Formula; Space group; Theory; Result
Ce(111) on TiO2(101) (rutile structure); -; ML-r²SCAN+rVV10 with HSE06 band edges; φBn 0.35 eV
Sc4C3; I-43d; ML-r2SCAN; average linear thermal expansivity at T = 300 K 8.9 ppm/K